# Predictions of a model fitted to DFT for known or invented materials (not first-principles results)

We ran ML-r²SCAN on MgO-doped GeO₂ glass (21 mol% MgO) (remark: a learned potential made the glass) and found that its static dielectric constant is 7.7.